Mg-Ga-Rh-Au compound Mg₉Ga₁₂Rh₄Au₃ [C2/m], neutral Ga monovacancy, μ_Ga at the Ga-rich limit by ML-r2SCAN -> energy of formation 0.8 eV
Al₁₇V₂Fe₁₉Si₂₅W₄ [I4/mmm], neutral Fe monovacancy, μ_Fe at the Fe-rich limit by ML-r2SCAN -> energy of formation 0.5 eV